A fitted model's guesses for possibly hypothetical materials.

formula  space group  theory  spin-splitting parameter α of the conduction band [eV Å]
Cs₂K₂TlGaF₁₀  P4/mmm, No. 123  ML-r²SCAN + spin-orbit coupling  0.000
TiGeO₄  P2₁/c, No. 14  ML-r²SCAN + spin-orbit coupling  0.000